Machine-learning estimates, not calculations

| Formula | Theory | Remark | Work of separation [J m⁻²] |
|---|---|---|---|
| TaN (10-10) (P-62m)/TaB2 (10-11) interface | ML-r2SCAN+rVV10 | - | 3.06 |
| Ir3Ge7 (110)/AuBr (001) interface | ML-r2SCAN+rVV10 | this method failed a lab check: work of separation | 0.58 |